Neural-network predictions for possibly hypothetical materials (not simulated directly)

SnCr2O4 [C2/c], (31-2) surface
functional: ML-r2SCAN+U
surface energy σ: 0.8 J m-2

K$_{3}$Sr$_{2}$PmO$_{6}$ [C2/m]
functional: ML-HSE06 hybrid DFT
remark: 4f levels left out
predicted electronic band gap: 3.3 eV

film of SiB$_{3}$ (100) on LaMg$_{2}$ (100)
functional: ML-r2SCAN+rVV10
remark: this method failed a lab check
W$_{sep}$: 3.1 J m-2

PuO(TiO$_{3}$) [Pmma], (101) surface plane
functional: ML-r2SCAN+rVV10
E$_{vac}$ − E$_{VBM}$: 5.8 eV

Pt$_{4}$HN$_{5}$ [Cmm2]
functional: ML-r2SCAN+rVV10
ΔE$_{f}$: 0.1 eV/atom

KNp$_{3}$O$_{9}$ [Pm]
functional: ML-r2SCAN meta-GGA
bulk modulus B$_{0}$: 72 GPa

GaSb/In$_{0.3125}$Ga$_{0.6875}$As$_{0.3125}$Sb$_{0.6875}$ (substrate: GaSb(110))
functional: ML-HSE06 + SOC
remark: this method failed a lab check
valence band offset (GaSb relative to In$_{0.3125}$Ga$_{0.6875}$As$_{0.3125}$Sb$_{0.6875}$): 0.1 eV

BaSiN2 [Cmce]
functional: ML-r2SCAN meta-GGA
electronic contribution to the dielectric constant from r2SCAN: 4.9

hafnium in nickel at 500 K
functional: ML-r2SCAN meta-GGA
grain-boundary segregation free energy ΔG$_{seg}$: -0.9 eV

NiZn$_{3}$O$_{4}$(111) [Pn$\bar{3}$m]
functional: ML-r2SCAN meta-GGA
E$_{vac}$ − E$_{VBM}$: 4.9 eV

SrLaMg2Rh [P4/mmm], (103) surface
functional: ML-r2SCAN meta-GGA
WF: 3.0 eV

B$_{22}$C$_{7}$(111) [P1]
functional: ML-r2SCAN meta-GGA
surface energy σ: 2.9 J m-2

TmOI (001)/Cu$_{2}$MgSiS$_{4}$ (010) heterojunction
functional: ML-r2SCAN+rVV10 with HSE06 band edges
remark: 4f levels left out
valence band offset (TmOI relative to Cu$_{2}$MgSiS$_{4}$): -0.7 eV

Ge$_{18}$Si$_{13}$Se$_{59}$Te$_{10}$ glass
functional: an ML model of a learned potential
density: 3.8 g/cm³

VB$_{2}$ (10$\bar{1}$2)/PtP$_{2}$ (100) contact
functional: ML-r2SCAN+rVV10 with HSE06 band edges
remark: this method failed a lab check
n-type Schottky barrier: 1.0 eV

C$_{15}$H$_{12}$ClGeO$_{5}$ [P$\bar{1}$]
functional: ML-HSE06 hybrid DFT
predicted electronic band gap: 3.4 eV

CsSiTe$_{3}$ [Cc], Cs-on-Si antisite defect
functional: ML-r2SCAN with HSE06 band edges
remark: further charges may be stable
transition level ε(+/0) measured from the VBM: 0.5 eV

CoNi2InN [P4/mmm]
functional: ML-r2SCAN meta-GGA
shear modulus of elasticity: 79 GPa

Na$_{4}$Ga$_{3}$Ge$_{3}$O$_{12}$I [Pca2$_{1}$]
functional: ML-HSE06 hybrid DFT
predicted electronic band gap: 4.4 eV

Ga2Cr4O9 [C2/c]
functional: ML-r2SCAN+U
remark: without LO-TO splitting
ω$_{max}$(Γ): 735 cm^-1

Mg$_{3}$OTe$_{2}$ [Pnma], T/K = 300
functional: ML-r2SCAN+rVV10
lattice contribution to thermal conductivity in the isotopically pure limit: 2.1 W/(m K)

PdN$_{2}$S$_{2}$ [C2/m], Pd-site vacancy
functional: ML-r2SCAN+rVV10 with HSE06 band edges
remark: further charges may be stable
transition level ε(0/-) measured from the VBM: 1.6 eV

SnO2 [P-3m1], Ga on Sn's site
functional: ML-r2SCAN+rVV10 with HSE06 band edges
remark: further charges may be stable
transition level ε(+/0) measured from the VBM: 0.8 eV

Y$_{15}$Si$_{3}$Os$_{5}$C$_{2}$N$_{19}$ [Imma]
functional: ML-r2SCAN+rVV10, from the Fermi surface
average Drude plasma frequency: 2.2 eV

K2LiNbSe4 [Fddd], W on Nb's site
functional: an ML model of the study of a defect (r2SCAN+rVV10, against HSE06's band edges, with one trapped carrier's self-interaction removed)
remark: further charges may be stable
mid-gap defect formation energy in the most favourable chemical-potential limit: 0.1 eV

Ti4N3 [R-3m]
functional: ML-r2SCAN, quasi-harmonic to first order
α$_{V}$/3 at 300 K (r2SCAN): 6 ppm/°C

MgZn$_{3}$S$_{4}$ [P$\bar{4}$3m], Zn-on-S antisite defect
functional: ML-HSE06 hybrid DFT
remark: further charges may be stable
transition level ε(0/-) measured from the VBM: 3.1 eV

MgSb$_{2}$F$_{12}$(01$\bar{1}$) [P$\bar{1}$], from the bulk band edges
functional: ML-HSE06 hybrid DFT
E$_{vac}$ − E$_{VBM}$: 12.1 eV

Ti$_{5}$Se$_{4}$(310) [I4/m]
functional: ML-DFT (PBEsol)
WF: 3.6 eV

glassy W$_{72}$Zr$_{28}$
functional: ML-r2SCAN meta-GGA
remark: a learned potential made the glass; the modulus is about 15% above a fully relaxed glass's
Young's modulus: 149 GPa

interface between Ti$_{3}$Rh$_{5}$ and CdZnTe$_{2}$ (001)
functional: ML-r2SCAN with HSE06 band edges
remark: this method failed a lab check
n-type Schottky barrier: 0.8 eV

Ba$_{4}$GeF$_{4}$ [C2/m]
functional: ML-r2SCAN+rVV10
electron band mass: 0.8 m0